Machine-learning estimates for possibly hypothetical materials (not calculations):

orthorhombic CaTi2O5 (No. 59) by ML-r2SCAN shifted to the HSE06 gap -> real part of the complex refractive index at 589 nm 2.00
cubic Rb3HPo (No. 221) by ML-r2SCAN shifted to the HSE06 gap + spin-orbit coupling -> real part of the complex refractive index at 589 nm 2.28
orthorhombic Pb4SeBr6 (No. 44) by ML-r2SCAN+rVV10 shifted to the HSE06 gap -> real part of the complex refractive index at 589 nm 2.68
rhombohedral Ni3CdO6 (No. 146) by ML-r2SCAN+U shifted to the HSE06 gap -> real part of the complex refractive index at 589 nm 3.91